## LaMgOP (Fmm2)
ML-DFT-r2SCAN results
effective mass of electrons: 0.49 mₑ

## Pr3SnO (Pm-3m)
ML-PBEsol with spin–orbit coupling results
electron-phonon resistivity at 300 K: 33.2 μΩ cm

## Y3Pt/a-HfO2 interface, with 2 interfacial O atoms per nm²
ML-DFT-r2SCAN results
remark: a learned potential made the glass; this method failed a lab check
gate electrode EWF: 3.32 eV

## β-Al1.5In0.5O3/β-Al0.5Ga1.5O3 interface on a (−201) β-In0.25Ga1.75O3 substrate
an ML model of a dielectric-dependent hybrid with spin–orbit coupling results
remark: this method failed a lab check
conduction band offset of β-Al0.5Ga1.5O3 with respect to β-Al1.5In0.5O3: -0.73 eV

## PbTiO3/Sr0.5Pb0.5TiO3 interface on a (001) K0.5Ag0.5NbO3 substrate
an ML model of a dielectric-dependent hybrid with spin–orbit coupling results
remark: this method failed a lab check
conduction band offset of Sr0.5Pb0.5TiO3 with respect to PbTiO3: 0.11 eV

## YP4Ru2PtW2 (I4/m)
ML-DFT-r2SCAN results
bulk modulus B_0: 201 GPa

## LiAlSnS4 (I-4)
ML-DFT-HSE06 results
formation energy: -0.98 eV atom⁻¹

## Fd-3m La2Hf2O7(110) on R-3c LaAlO3(0001)
ML-r2SCAN+rVV10 with HSE06 band edges results
valence band offset of La2Hf2O7 with respect to LaAlO3: 0.47 eV

## Ti3Ga/InGaP2(001) metal-semiconductor junction
ML-r2SCAN with HSE06 band edges results
remark: this method failed a lab check
n-SBH: 0.71 eV

## MgS0.5Se0.4375Te0.0625/In0.8125Al0.1875As interface on a (001) Hg0.0625Cd0.9375S substrate
ML-HSE06 with spin–orbit coupling results
remark: this method failed a lab check
conduction band offset of In0.8125Al0.1875As with respect to MgS0.5Se0.4375Te0.0625: -0.98 eV

## GaSnTaS5 (Cm)
ML-r2SCAN+rVV10 results
formation energy: -0.79 eV atom⁻¹

## Sr4AuWN2 (Pnma)
ML-DFT-r2SCAN results
bulk modulus B_0: 48.5 GPa